Fm-3m Rb2PbCl6(110)/P6_3/mmc AgAlO2(10-10) interface / ML-r²SCAN+rVV10 with HSE06 band edges / valence band offset ΔEv (positive if lower in AgAlO2): -1.48 eV
I4/mmm Ba2ZrS4(001) on Fm-3m AgCl(110) / ML-r²SCAN+rVV10 with HSE06 band edges / valence band offset ΔEv (positive if lower in AgCl): 0.08 eV